ML-r2SCAN+rVV10 predicts that cubic TaC(100) on top of antifluorite Na2Te(110), coincidence cell 3 has a shortest distance across of 2.72 Å. ML-DFT-r2SCAN predicts that Ca3Pd (Cmmm) has a daylight through a 10 nm film of 57.4 %. ML-DFT-r2SCAN predicts that CaRuIrGe2 (I-4m2) has an elastic constant (C11) of 221 GPa. ML-r2SCAN+rVV10 predicts that Sr2In4Bi3 (P-1) has an elastic constant (C44) of 14.6 GPa. ML-DFT-r2SCAN gives Zr3AlC4 (Pm-3m) a states at the Fermi level of 0.376 per eV per atom. ML-r2SCAN + spin-orbit coupling predicts that Zn2O(CN2) (P3m1) has a r2SCAN gap with the coupling of 2.57 eV. ML-DFT-HSE06 gives KBa3SbO6 (R-3c) an estimated band gap with spin-orbit coupling of 4.51 eV. ML-DFT-r2SCAN gives Sc2TiGaN (P4/mmm) a reflectance (633 nm) of 50.1 %.